These calculated values have been blurred a little, so none is exact.

Turning to the As-vacancy pair (As_Si–V_Ge) in zincblende Si₀.₅Ge₀.₅ (ordered alloy phase) (remark: As_Si–v_Ge(+1) can rearrange into a lower defect; As_Si–v_Ge(0) can rearrange into a lower defect; at or just beyond a band edge in HSE06), the approximate HSE06 hybrid DFT transition level above valence band (+1/0) amounts to about 0.1 eV.
The approximate r2SCAN meta-GGA prediction for the lowest energy found relative to the nearest pair (charge -2, 5.67 Å apart) of the Li-Li pair (Li_Zn–Li_Zn) in zincblende SeZn (#216) is -0.35 eV.
According to approximate r2SCAN meta-GGA, the upper bound on the migration barrier (in all three dimensions) for Heᵢ migration in polar orthorhombic HfO₂ (charge state 0) equals 2.05 eV.
In the case of selenium substituted for nitrogen at the interface of In₀.₂₅Ga₀.₇₅N grown on GaN(0001) (2.85×10¹⁴ atoms/cm²), the segregation energy (from the interior of GaN) from approximate HSE06 hybrid DFT is about -0.48 eV.
The approximate HSE06 hybrid DFT value of the binding energy (positive if they attract) (between neutral defects) for Si on Ge's site next to a vacancy of Ge in diamond-cubic Ge (Fd-3m) is -0.1 eV.
The approximate HSE06 + SOC number for the electron barrier from the first layer into the second of the interface of Cd₀.₅Zn₀.₅Se with Hg₀.₁₈₇₅Zn₀.₅₆₂₅Mg₀.₂₅Se on InP(001) is about -0.1 eV.
Within the approximate HSE06 hybrid DFT approximation, the metastable transition level below conduction band (+1/0) for the N-vacancy pair (N_O–V_Zn) in wurtzite OZn (remark: N_O–v_Zn can rearrange into a lower defect) takes the value 0.5 eV.
With approximate HSE06 hybrid DFT, the energy relative to the main interface site (in place of Si, in the interior of Si) for Be substituting for Ge or Si at the Si/Si₀.₇₅Ge₀.₂₅(001) interface (1.66×10¹⁴ atoms/cm²) (remark: the alloy is an ordered stand-in) is 0.24 eV.
The binding energy (positive if they attract) (between neutral defects) that approximate HSE06 hybrid DFT assigns to the Cl-Li pair (Cl_O–Li_Zn) in wurtzite OZn (#186) (remark: a level of Li_Zn(0) may be missing; Li_Zn probably holds its hole too weakly here) is 3.3 eV.
The value we adopt for the approximate HSE06 hybrid DFT transition level below conduction band (0/-1) of the Mg-Sn pair (Mg_Si–Sn_Si) in α-quartz O₂Si (remark: the host may rearrange around Mg_Si–Sn_Si(0)) is 5.0 eV.
In this work, the segregation energy at the deepest site for the Co(In) alloy at 800 K at the approximate r2SCAN meta-GGA level is -1.49 eV.
The approximate r2SCAN+rVV10 with HSE06 band edges electron barrier for the tetragonal Zr₃Te (100)/cubic SrZrO₃ (100) contact (remark: this method failed a lab check: a barrier's change between two metals on one substrate) is 1.15 eV.
